# Estimates from a network trained on simulations for possibly hypothetical materials

crystal	theory	remark	result
MgSe0.0625Te0.9375/MgTe on CdTe(001)	ML-HSE06+SOC	this method failed a lab check	conduction band step from MgSe₀.₀₆₂₅Te₀.₉₃₇₅ to MgTe 0.1 eV
InP₀.₆₂₅As₀.₃₇₅–Ga₀.₄₃₇₅Al₀.₅₆₂₅Sb heterointerface, strained to GaSb (110)	ML-HSE06+SOC	this method failed a lab check	conduction band step from InAs₀.₃₇₅P₀.₆₂₅ to Al₀.₅₆₂₅Ga₀.₄₃₇₅Sb 1.2 eV
InP–Al₀.₀₆₂₅In₀.₉₃₇₅As heterointerface, strained to InP (110)	ML-HSE06+SOC	this method failed a lab check	conduction band step from InP to In₀.₉₃₇₅Al₀.₀₆₂₅As -0.3 eV
ZnS0.5625Te0.4375/In0.3125Ga0.6875As0.3125P0.6875 on GaAs(001)	ML-HSE06+SOC	this method failed a lab check	conduction band step from ZnS₀.₅₆₂₅Te₀.₄₃₇₅ to In₀.₃₁₂₅Ga₀.₆₈₇₅As₀.₃₁₂₅P₀.₆₈₇₅ -0.3 eV
ZnO/In0.0625Ga0.9375N on GaN(0001)	ML-HSE06+SOC	this method failed a lab check	conduction band step from ZnO to In₀.₀₆₂₅Ga₀.₉₃₇₅N 0.2 eV
Ga₀.₉₃₇₅In₀.₀₆₂₅Sb–Ga₀.₈₁₂₅Al₀.₁₈₇₅Sb heterointerface, strained to GaSb (001)	ML-HSE06+SOC	this method failed a lab check	conduction band step from In₀.₀₆₂₅Ga₀.₉₃₇₅Sb to Al₀.₁₈₇₅Ga₀.₈₁₂₅Sb 0.2 eV
Ge–Al₀.₁₈₇₅In₀.₈₁₂₅P heterointerface, strained to Ge (110)	ML-HSE06+SOC	this method failed a lab check	conduction band step from Ge to In₀.₈₁₂₅Al₀.₁₈₇₅P 0.1 eV
In0.5Al0.125Ga0.375As/In0.625Al0.1875Ga0.1875As on GaSb(110)	ML-HSE06+SOC	this method failed a lab check	conduction band step from In₀.₅Al₀.₁₂₅Ga₀.₃₇₅As to In₀.₆₂₅Al₀.₁₈₇₅Ga₀.₁₈₇₅As 0.1 eV
In₀.₆₂₅Al₀.₃₇₅As₀.₄₃₇₅P₀.₅₆₂₅–Al₀.₅₆₂₅In₀.₄₃₇₅As heterointerface, strained to GaAs (001)	ML-HSE06+SOC	this method failed a lab check	conduction band step from In₀.₆₂₅Al₀.₃₇₅As₀.₄₃₇₅P₀.₅₆₂₅ to In₀.₄₃₇₅Al₀.₅₆₂₅As 0.0 eV
ZnTe₀.₆₂₅S₀.₃₇₅–InP₀.₃₇₅As₀.₆₂₅ heterointerface, strained to InP (001)	ML-HSE06+SOC	this method failed a lab check	conduction band step from ZnS₀.₃₇₅Te₀.₆₂₅ to InAs₀.₆₂₅P₀.₃₇₅ -0.9 eV
Al₀.₃₇₅Ga₀.₆₂₅As₀.₀₆₂₅Sb₀.₉₃₇₅–Cd₀.₄₃₇₅Zn₀.₅₆₂₅Te heterointerface, strained to GaSb (001)	ML-HSE06+SOC	this method failed a lab check	conduction band step from Al₀.₃₇₅Ga₀.₆₂₅As₀.₀₆₂₅Sb₀.₉₃₇₅ to Zn₀.₅₆₂₅Cd₀.₄₃₇₅Te 0.1 eV
GaSb₀.₆₂₅P₀.₃₇₅–Ga₀.₅In₀.₅As heterointerface, strained to InP (001)	ML-HSE06+SOC	this method failed a lab check	conduction band step from GaP₀.₃₇₅Sb₀.₆₂₅ to In₀.₅Ga₀.₅As -0.7 eV
InAs0.3125P0.6875/In0.25Al0.5625Ga0.1875As on In0.375Al0.625As(001)	ML-HSE06+SOC	this method failed a lab check	conduction band step from InAs₀.₃₁₂₅P₀.₆₈₇₅ to In₀.₂₅Al₀.₅₆₂₅Ga₀.₁₈₇₅As 0.5 eV
Si₀.₀₆₂₅Ge₀.₈₄₃₇₅Sn₀.₀₉₃₇₅–Ge₀.₅₉₃₇₅Si₀.₄₀₆₂₅ heterointerface, strained to Si₀.₇₅Ge₀.₂₅ (110)	ML-HSE06+SOC	this method failed a lab check	conduction band step from Si₀.₀₆₂₅Ge₀.₈₄₃₇₅Sn₀.₀₉₃₇₅ to Si₀.₄₀₆₂₅Ge₀.₅₉₃₇₅ 0.1 eV
In₀.₁₂₅Al₀.₂₅Ga₀.₆₂₅Sb–In₀.₂₅Al₀.₄₃₇₅Ga₀.₃₁₂₅As₀.₈₁₂₅P₀.₁₈₇₅ heterointerface, strained to InAs (001)	ML-HSE06+SOC	this method failed a lab check	conduction band step from In₀.₁₂₅Al₀.₂₅Ga₀.₆₂₅Sb to In₀.₂₅Al₀.₄₃₇₅Ga₀.₃₁₂₅As₀.₈₁₂₅P₀.₁₈₇₅ -0.5 eV
Ge₀.₈₇₅Si₀.₁₂₅–CdSe heterointerface, strained to Si₀.₄₆₈₇₅Ge₀.₅₃₁₂₅ (110)	ML-HSE06+SOC	this method failed a lab check	conduction band step from Si₀.₁₂₅Ge₀.₈₇₅ to CdSe -0.6 eV
Al₀.₃₁₂₅Ga₀.₆₈₇₅P₀.₆₈₇₅Sb₀.₃₁₂₅–Ga₀.₆₈₇₅In₀.₃₁₂₅As heterointerface, strained to GaSb (001)	ML-HSE06+SOC	this method failed a lab check	conduction band step from Al₀.₃₁₂₅Ga₀.₆₈₇₅P₀.₆₈₇₅Sb₀.₃₁₂₅ to In₀.₃₁₂₅Ga₀.₆₈₇₅As -0.5 eV
CdTe₀.₈₇₅Se₀.₁₂₅–Mg₀.₃₇₅Hg₀.₆₂₅Te heterointerface, strained to CdTe (110)	ML-HSE06+SOC	this method failed a lab check	conduction band step from CdSe₀.₁₂₅Te₀.₈₇₅ to Hg₀.₆₂₅Mg₀.₃₇₅Te -0.3 eV
Zn₀.₅₆₂₅Cd₀.₄₃₇₅S₀.₆₂₅Te₀.₃₇₅–Mg₀.₄₃₇₅Hg₀.₅₆₂₅S heterointerface, strained to In₀.₆₂₅Al₀.₃₇₅P (001)	ML-HSE06+SOC	this method failed a lab check	conduction band step from Zn₀.₅₆₂₅Cd₀.₄₃₇₅S₀.₆₂₅Te₀.₃₇₅ to Hg₀.₅₆₂₅Mg₀.₄₃₇₅S -0.7 eV
Cd₀.₅Zn₀.₅S–GaP₀.₃₇₅As₀.₆₂₅ heterointerface, strained to GaAs (110)	ML-HSE06+SOC	this method failed a lab check	conduction band step from Zn₀.₅Cd₀.₅S to GaAs₀.₆₂₅P₀.₃₇₅ 0.4 eV
Ga₀.₁₂₅Al₀.₈₇₅Sb–InP₀.₄₃₇₅As₀.₅₆₂₅ heterointerface, strained to In₀.₆₂₅Al₀.₃₇₅As (001)	ML-HSE06+SOC	this method failed a lab check	conduction band step from Al₀.₈₇₅Ga₀.₁₂₅Sb to InAs₀.₅₆₂₅P₀.₄₃₇₅ -0.9 eV
In₀.₀₆₂₅Al₀.₁₈₇₅Ga₀.₇₅N–In₀.₁₂₅Al₀.₆₂₅Ga₀.₂₅N heterointerface, strained to AlN (0001)	ML-HSE06+SOC	this method failed a lab check	conduction band step from In₀.₀₆₂₅Al₀.₁₈₇₅Ga₀.₇₅N to In₀.₁₂₅Al₀.₆₂₅Ga₀.₂₅N 0.3 eV
Si–Si₀.₂₈₁₂₅Ge₀.₅₉₃₇₅Sn₀.₁₂₅ heterointerface, strained to GaAs (001)	ML-HSE06+SOC	this method failed a lab check	conduction band step from Si to Si₀.₂₈₁₂₅Ge₀.₅₉₃₇₅Sn₀.₁₂₅ 0.7 eV
In0.0625Ga0.9375Sb/CdSe on InAs(110)	ML-HSE06+SOC	this method failed a lab check	conduction band step from In₀.₀₆₂₅Ga₀.₉₃₇₅Sb to CdSe -0.7 eV
Ga₀.₆₂₅In₀.₃₇₅As–AlSb₀.₃₁₂₅As₀.₆₈₇₅ heterointerface, strained to InP (110)	ML-HSE06+SOC	this method failed a lab check	conduction band step from In₀.₃₇₅Ga₀.₆₂₅As to AlAs₀.₆₈₇₅Sb₀.₃₁₂₅ 0.9 eV
Ga₀.₀₆₂₅In₀.₉₃₇₅P–Ga₀.₃₇₅Al₀.₆₂₅As heterointerface, strained to GaAs (001)	ML-HSE06+SOC	this method failed a lab check	conduction band step from In₀.₉₃₇₅Ga₀.₀₆₂₅P to Al₀.₆₂₅Ga₀.₃₇₅As 0.5 eV
AlSb₀.₂₅As₀.₇₅–In₀.₃₁₂₅Al₀.₅Ga₀.₁₈₇₅P heterointerface, strained to GaP (001)	ML-HSE06+SOC	this method failed a lab check	conduction band step from AlAs₀.₇₅Sb₀.₂₅ to In₀.₃₁₂₅Al₀.₅Ga₀.₁₈₇₅P 0.3 eV
Ga₀.₄₃₇₅Al₀.₅₆₂₅As–Al₀.₃₇₅Ga₀.₆₂₅As₀.₉₃₇₅Sb₀.₀₆₂₅ heterointerface, strained to Ge (001)	ML-HSE06+SOC	this method failed a lab check	conduction band step from Al₀.₅₆₂₅Ga₀.₄₃₇₅As to Al₀.₃₇₅Ga₀.₆₂₅As₀.₉₃₇₅Sb₀.₀₆₂₅ 0.0 eV
Al₀.₄₃₇₅In₀.₅₆₂₅P–AlAs heterointerface, strained to Zn₀.₈₇₅Cd₀.₁₂₅Se (001)	ML-HSE06+SOC	this method failed a lab check	conduction band step from In₀.₅₆₂₅Al₀.₄₃₇₅P to AlAs -0.1 eV
MgS0.9375Se0.0625/Hg0.0625Cd0.9375S on ZnSe(001)	ML-HSE06+SOC	this method failed a lab check	conduction band step from MgS₀.₉₃₇₅Se₀.₀₆₂₅ to Hg₀.₀₆₂₅Cd₀.₉₃₇₅S -1.5 eV
In0.375Al0.25Ga0.375As/ZnS0.375Se0.625 on GaAs(110)	ML-HSE06+SOC	this method failed a lab check	conduction band step from In₀.₃₇₅Al₀.₂₅Ga₀.₃₇₅As to ZnS₀.₃₇₅Se₀.₆₂₅ 0.0 eV
Ge₀.₄₆₈₇₅Si₀.₅₃₁₂₅–Sn₀.₀₃₁₂₅Si₀.₉₆₈₇₅ heterointerface, strained to Si₀.₈₁₂₅Ge₀.₁₈₇₅ (001)	ML-HSE06+SOC	this method failed a lab check	conduction band step from Si₀.₅₃₁₂₅Ge₀.₄₆₈₇₅ to Si₀.₉₆₈₇₅Sn₀.₀₃₁₂₅ -0.2 eV